compound  symmetry  case  functional  remark  E_CBM - E(+/0) [eV]
Sr3As6O6N8  P-3  N-on-O antisite  ML-DD-RSH-CAM  further charges may be stable  4.1
Sr2YSbO6  P21/c  F at the O position  ML-DD-RSH-CAM  further charges may be stable  1.9
Cu2HgGeTe2S2  C2  Ho at the Hg position  ML-r2SCAN+rVV10 with HSE06 band edges  further charges may be stable; 4f levels left out  0.0
NaSrP  P-62m  Mg on Sr's site  ML-r2SCAN with HSE06 band edges  further charges may be stable  1.9
TaON  C2/m  Cl on O's site  ML-DD-RSH-CAM  further charges may be stable  0.1
Ca2RhTaO6  I4/m  Rh-on-Ca antisite  ML-HSE06  further charges may be stable  1.9
alpha-Bi2Ti4O11  -  H interstitial  ML-DD-RSH-CAM  further charges may be stable  0.3
NaErS2  R-3m  Cl at the S position  ML-HSE06  further charges may be stable; 4f levels left out  0.1